orthorhombic BaCu2SiS4 (I222, no. 23) by ML-HSE06 → predicted minimum direct energy gap 2.29 eV
tetragonal SrZrNSF (P4/nmm, no. 129) by ML-HSE06 → predicted minimum direct energy gap 2.13 eV
Ag3Be2AuSi2Se8 (P-4) by ML-r²SCAN+rVV10 → predicted minimum direct energy gap 1.53 eV
monoclinic C4H8CaO10P2 (P2/c, no. 13) by ML-HSE06 → predicted minimum direct energy gap 6.81 eV
monoclinic Sr2Ti6O11N2 (Cm, no. 8) by ML-HSE06 → predicted minimum direct energy gap 3.23 eV
cubic Cs2TcI6 (Fm-3m, no. 225) by ML-HSE06 → predicted minimum direct energy gap 1.83 eV
hexagonal Rb2PuPb2Br6Cl4 (P63mc, no. 186) by ML-HSE06 → predicted minimum direct energy gap 1.85 eV
triclinic Rb3Li3Ce3SeI3F18 (P-1, no. 2) by ML-HSE06 → predicted minimum direct energy gap 1.75 eV